Learned estimates of DFT results (not simulated directly).

When monoclinic Sr7Os4S19 (C2/m) is calculated with ML-DFT-r2SCAN (remark: without LO-TO splitting), the highest Γ-point phonon frequency is 483 1/cm.
When the (11-20) surface of Mg2GaSbTe2 (P3m1) (from the bulk band edges) is calculated with ML-r²SCAN+rVV10, the E_vac − E_VBM is 5.06 eV.
We ran ML-r²SCAN+rVV10 on Al0.5Nb0.4Hf0.1O1.95 glass (remark: a learned potential made the glass) and found that its density (d) is 4.57 g/cm3.
When P42/n Nb3Si(110) on R-3c Al2O3(01-12) is calculated with ML-r²SCAN+rVV10 (remark: this method failed a lab check), the W_sep is 2.04 J/m².
When RhIn in contact with diamond(100) is calculated with ML-r²SCAN with HSE06 band edges (remark: this method failed a lab check), the n-SBH is 4.50 eV.
We ran ML-r²SCAN on a learned potential's paths on migration of the hydrogen vacancy in tetragonal Y3Ti6Nb3H8Cl4 (P4_1) (path: the easiest) and found that its migration energy barrier is 1.02 eV.
When rhombohedral Zn3Ga2Se6 (R3) is calculated with ML-HSE06 with spin-orbit coupling where it matters, over all directions, the electron effective mass m* is 0.174 m0.
We ran ML-HSE06 + SOC on the junction between Hg0.25Cd0.6875Mg0.0625Te and HgxCd1−xTe (x = 0.5), (001) orientation, at the in-plane lattice constant of InSb (remark: this method failed a lab check) and found that its valence band discontinuity ΔE_v (positive if higher in Hg0.25Cd0.6875Mg0.0625Te) is -0.15 eV.
We ran ML-r²SCAN+D3 on Si0.13As0.16Se0.71 glass (remark: a learned potential made the glass) and found that its predicted electronic gap not counting tail states is 1.86 eV.
When the (010) surface of orthorhombic BaIrTe2 (Cmcm) is calculated with ML-DFT-r2SCAN, the work function Φ is 3.35 eV.
When the (11-20) surface of trigonal In14BiSb (P3m1) is calculated with ML-RPBE, the H adsorption energy (RPBE) is 0.50 eV.
When Pt and V on each other's sites in VPtSn (Pnma) (charge: 0) is calculated with ML-DFT-r2SCAN, the site-exchange energy for two neighboring atoms is 1.45 eV.
When Ca2CuO2I2 in bilayer form is calculated with ML-r²SCAN+rVV10 (remark: this method failed a lab check), the work of separation W_sep is 0.254 J/m².
We ran ML-r²SCAN+rVV10 with HSE06 band edges on Rh(001) on LaAlO3(10−14) (rhombohedral perovskite structure) and found that its n-SBH is 2.05 eV.
We ran an ML model of the study of adsorption in HSE06+D4 (starting from r²SCAN's structures) on the (010) surface of SnO2 (Pnma) and found that its adsorption energy of hydrogen from HSE06 with the D4 dispersion correction is -0.78 eV.
When trigonal CdMgSn2GeTe3Se2 (P3m1) is calculated with ML-DFT-r2SCAN, the K_0 is 40.2 GPa.